Within ML-r2SCAN, PrNi₂B₂C (I4/mmm) is found to have a G-modulus of 76 GPa. CuTe₂Br (P2₁/c) was studied in ML-r2SCAN+rVV10, where its CBM effective mass equals 0.74 m_0. a Ru₃Rh gate on a-HfO₂ was studied in ML-r2SCAN (remark: a learned potential made the glass; this method failed a lab check), where its effective workfunction Φ_eff equals 4.45 eV. Within ML-r2SCAN, a SrZn₃Cu₆Sn₂H₆Pt₁₁(10-1) slab (P2₁/m) is found to have a WF of 4.37 eV. Within ML-r2SCAN, BaMg₄Sc₂GaAu₃ (I4mm) is found to have a G-modulus of 25.3 GPa. Within ML-r2SCAN+U, cobalt iron protactinium oxide (Co₂FePaO₆) (R3) is found to have an effective mass (holes) of 5.0 m_0. Within ML-r2SCAN+rVV10, amorphous 30.7Ta₂O₅–39.2WO₃–30.1GeO₂ (mol%) (remark: a learned potential made the glass) is found to have a formation energy per atom (E_form) of -2.49 eV per atom. Within ML-HSE06, CdFe₃AgSbPd₉ (Cmcm) is found to have a predicted energy band gap of 0.00 eV.